Estimates for ideal, clean interfaces

Crystal; Functional; Remark; Work per unit area to separate the interface into two free surfaces [J/m²]
P63mc ZnS(0001)A on I41/a BaWO4(001); ML-predicted r2SCAN+rVV10; -; 0.42
Sb(0001) grown on Nd2O3(0001); ML-predicted r2SCAN+rVV10; this method failed a lab check: work of separation; 0.34